Surrogate-model predictions for known or invented materials (not calculations):

LaPt<sub>4</sub>Si<sub>12</sub> [Im-3, #204]
functional: ML-DFT (r2SCAN)
ε<sub>2</sub> at 0.5 eV excluding the intraband (Drude) term: 126